ML-r²SCAN+rVV10 predicts that LiSnAs (#129) has an elastic tensor component C11 of 86 GPa.

ML-r²SCAN+rVV10 predicts that Na(110) in contact with zircon-type ScPO₄(100) has an interface spacing of 1.82 Å.

ML-r²SCAN gives Zn(ClO3)2 (R-3) a F_vib(298 K) of 49 meV per atom.

ML-r²SCAN gives Ca10TiGa7Ir (R3m) an interband contribution to ε2 at 2 eV of 15.8.